Surrogate-model predictions for known or invented materials

ML-HSE run on TaON (tantalum oxynitride) (P2_1/c), point defect Fe_Ta (remark: further charges may be stable) finished: transition level ε(0/1-) measured from the VBM = 0.5 eV
ML-r²SCAN run on Sr3YMg31CuNO35 (Pmmn) finished: incompressibility = 151 GPa
ML-HSE run on amorphous germanium-silicon-antimony-selenium-sulfur (14 at.% Ge, 8 at.% Si, 19 at.% Sb, 41 at.% Se and 18 at.% S) (remark: a learned potential made the glass) finished: estimated band gap excluding tail states = 2.2 eV
ML-r²SCAN run on Ga3CoNb12O36 (P1) finished: E_f = -2.7 eV atom⁻¹